Estimates only: a machine-learned model predicted what each named method would give, and no value below is a calculation or measurement. Some random noise has been added.

For reference, the ML-r2SCAN meta-GGA segregation energy for the N_Si substitutional defect at the boundary between Si (111) and a film of Zr (remark: an idealized interface) is -3.0 eV.
Density functional theory with ML-HSE06 hybrid DFT puts the binding energy of the complex (isolated defects minus complex) for neutral pair from neutral constituents for chromium at the germanium position complexed with yttrium at the silicon position (CrGe–YSi) in zinc blende SiGe (ordered arrangement of the alloy atoms) at 2.3 eV.
Applied to the Hf_i defect at the boundary between SiGe (110) and a film of TaC (rock salt) (remark: an idealized interface), ML-r2SCAN meta-GGA gives the segregation energy (best interface site versus semiconductor bulk, negative values favour pile-up) as -3.67 eV.
Density functional theory with ML-HSE06 hybrid DFT puts the complex binding energy for neutral defects (positive means attraction) for the Be–Ta complex (Be_Si–Ta_i) in diamond cubic Si at about 2.1 eV.
Our ML-r2SCAN meta-GGA estimate of the relaxed work of separation (cost per unit area of detaching the film, with the impurity on the more favourable face) for Au (111) in contact with TaSi2 (10-11) (C40 structure) across an interface containing 1/3 ML of sulfur (remark: not checked against measurements) is 0.5 J/m2.
For germanium containing one titanium atom in an interstitial position attached to the dopant-decorated vacancy N4V, we find the ML-HSE06 hybrid DFT neutral-interstitial binding energy to be 2.8 eV.
The entry for a V_O-Ba_Si pair in alpha-quartz silica records the ML-HSE06 hybrid DFT binding energy E_b for neutral pair from neutral constituents (positive if bound) as about 7.7 eV.
In ML-r2SCAN meta-GGA, the segregation energy (best interface site versus semiconductor bulk, negative values favour pile-up) associated with the Au_i defect at the Ni3Ge (Cu3Au type)/Si (110) interface (remark: an idealized interface) is -2.6 eV.
Modelling nickel at an interstitial site in the interfacial region of Be/SiGe (001) (remark: an idealized interface) with ML-r2SCAN meta-GGA, one finds that the minimum segregation energy (interface minus semiconductor interior, at the most favourable site) is -2.3 eV.
At the ML-HSE06 hybrid DFT level, the binding energy (positive if they attract) (between neutral defects) for the Sc_i–Zn_i center in hexagonal lanthanum oxide (P-3m1, no. 164) is 1.2 eV.
Applied to the ruthenium-ruthenium pair (Ru$_{i}$–Ru$_{i}$) in 2H-WS$_2$, ML-HSE06 hybrid DFT gives the binding energy for neutral pair from neutral constituents (> 0 is attractive) as about 0.9 eV.
The table lists the ML-r2SCAN meta-GGA relaxed separation work (lower of the values for leaving the impurity on the film or on the substrate) for Ta2O5 (111) (B-type pentoxide structure) covered first with a sheet density of 1.1e15 fluorine atoms per cm² and then with In (101) (remark: not checked against measurements) as about 1.04 J/m2.
With ML-HSE06 hybrid DFT, the complex binding energy for neutral pair from neutral constituents (positive if bound) for Se on Ge's site next to Te on Ge's site in diamond-cubic Ge (Fd-3m) is 1.6 eV.
Question: For interstitial vanadium placed at the V3Si (A15)-on-Si (110) interface (remark: an idealized interface), what is the dopant segregation energy (positive if the dopant prefers the semiconductor interior to every interface site) in ML-r2SCAN meta-GGA? Answer: -2.2 eV.
The predicted E$_b$ (neutral defects, positive means attraction) for an interstitial Zr atom paired with an interstitial Li atom ($\mathrm{Zr_{i}}$–$\mathrm{Li_{i}}$) in ceria (CeO$_2$) (Fm-3m), using ML-HSE06 hybrid DFT, is 0.5 eV.
Method: ML-r2SCAN meta-GGA; property: interfacial dopant segregation energy; structure: the amorphous Ge0.3Si0.7O2/Si (001) heterointerface hosting an extra fluorine atom between lattice sites (remark: an idealized interface; a learned potential made the glass); value: -3.37 eV.
